PtP2 (platinum diphosphide) in Pnnm, T = 300 K
functional: ML-r²SCAN
kL (no isotope scattering): 80 W/mK

Sc7Zn8Cu7Si7HgTe30 in I-4
functional: ML-r²SCAN
r2SCAN-BTE orientationally averaged lattice thermal conductivity at 300 K in the isotopically pure limit: 1.33 W/mK

Mo2Se3S in P-6m2, T = 300 K
functional: ML-r2SCAN+rVV10
kL (no isotope scattering): 47 W/mK

BeFe2HgTe4 in Pmn21
functional: ML-r2SCAN+rVV10
r2SCAN-BTE orientationally averaged lattice thermal conductivity at 300 K in the isotopically pure limit: 2.34 W/mK